Surrogate-model predictions for possibly hypothetical materials:

Formula	Space group	Case	Method	Remark	Result
MoN3Rb3	#63	-	ML-r²SCAN	-	shear modulus 17.1 GPa
Al0.375Ga0.625N/In0.25Al0.625Ga0.125N on GaN(0001)	-	-	ML-HSE06 + SOC	this method failed a lab check	hole barrier from the first layer into the second -0.13 eV
BaBi2O6	#162	V(Ba) migration, ion charge: 2, path: the easiest	ML-HSE06 on a learned potential's paths	-	migration barrier 2.15 eV
As4Ba3Si2	#15	(10-1) face	ML-r²SCAN	-	surface energy 0.45 J/m2
Nd4S3Sn	#139	-	ML-r²SCAN	-	shear modulus 45.5 GPa
LiS6SbSr3	#167	-	ML-r²SCAN	-	static dielectric constant 14.5
BiSm2Te	#166	-	ML-r²SCAN	-	phonon-limited resistivity at 300 K 27.1 μΩ cm
melt-quenched amorphous Ta0.52Si0.28Y0.13Ti0.07OxNy (N/(N+O) = 0.31)	-	-	ML-HSE	a learned potential made the glass	estimated gap with tail states 3.37 eV
melt-quenched amorphous Sb27Se40Sn33	-	-	ML-r²SCAN+rVV10	a learned potential made the glass	formation energy -0.16 eV/atom
MgO4PtZn	#74	-	ML-HSE	-	estimated band gap 2.85 eV
Ga3Nb5	#55	-	ML-r²SCAN	-	plasma frequency 2.60 eV
CoPd7Sn2	#139	-	ML-GGA-PBEsol	-	formation energy -0.27 eV/atom
AlCr2F15Y2	#32	-	ML-r²SCAN	-	mean electron effective mass 7.0 m_e
SnGe51	P1	(232) surface	ML-r²SCAN	-	surface energy 1.06 J/m2
MnScSe3	#12	-	ML-r²SCAN+rVV10	-	shear modulus 23.0 GPa
Mo3Ga on 4H-SiC (000-1)	-	-	ML-r²SCAN	-	interface energy 2.15 J/m²